Neural-network predictions for possibly hypothetical materials (not first-principles results)

ZnGa15As15Po (Cm, No. 8), (101) surface by ML-r2SCAN meta-GGA => surface formation energy 0.62 J/m^2
Zr(0001)–LaAlO3(11−20) interface by ML-r2SCAN+rVV10 with HSE06 band edges => Schottky barrier Φn 0.99 eV
TaLaCo2O6 (P4/mmm), Ta and La on each other's sites, charge: 0 by ML-r2SCAN+U => defect formation energy E_form of a closely spaced antisite pair 4.76 eV
Mn5Ge3(0001) (P6_3/mcm)/CuGaSe2(101) (I-42d) by ML-r2SCAN+rVV10 with HSE06 band edges (remark: this method failed a lab check) => Schottky barrier Φn 0.52 eV
CeV4O12 (C2, No. 5), (100) surface by ML-r2SCAN+rVV10 => ionisation energy 8.68 eV
V6Ga5 (P6_3/mmc, No. 194), (10-11) surface by ML-BEEF-vdW, on RPBE's structures => BEEF-vdW-computed energy of adsorption for OH -1.70 eV
Ta6NbMo2N3O29 (P6_3/mmc, No. 194), (0001) surface by ML-r2SCAN meta-GGA => nitrogen adsorption energy calculated with the r²SCAN functional 2.45 eV
NaTlO2 (I4_1/amd, No. 141) by ML-r2SCAN meta-GGA => average electron effective mass 0.231 mₑ
Ti4NbIr (C2/m, No. 12) by ML-r2SCAN meta-GGA => formation enthalpy -0.37 eV per atom
TiGe2(010) (Fddd)/CaNb2O4(010) (Pbcm) by ML-r2SCAN+rVV10 with HSE06 band edges (remark: this method failed a lab check) => Schottky barrier Φn 2.00 eV
CdTi3S6 (C2/m, No. 12), Cd and Ti on each other's sites, charge: 0 by ML-r2SCAN meta-GGA => defect formation energy E_form of a closely spaced antisite pair 1.06 eV
Ba2CoNpO6 (Fm-3m, No. 225) by ML-r2SCAN+U (remark: without LO-TO splitting) => highest optical phonon frequency at Γ 707 cm^-1
SrMnAl9 (P6_3/mmc, No. 194) by ML-r2SCAN meta-GGA => Drude plasma frequency 3.55 eV
Y3Fe2Sn4 (C2/m, No. 12), (110) surface by ML-r2SCAN meta-GGA => surface formation energy 0.99 J/m^2
ZrHfOxNy glass (Zr:Hf = 64:36, O:N = 21:79) by ML-r2SCAN meta-GGA (remark: a learned potential made the glass) => DC dielectric constant 29.2
Ti0.61Al0.2Ta0.1Nb0.09O1.995 glass by ML-r2SCAN with HSE06's shift (remark: a learned potential made the glass; this method failed a lab check) => estimated Tauc-plot optical bandgap 4.12 eV